{"formula": "Sr3Ba5Mn7FeO24", "sg": "No. 8", "xc": "ML-r2SCAN+U", "saturation magnetic polarisation Js [T]": 0.009}
{"formula": "CaHf6Fe16Rh", "sg": "No. 3", "xc": "ML-PBEsol", "saturation magnetic polarisation Js [T]": 0.823}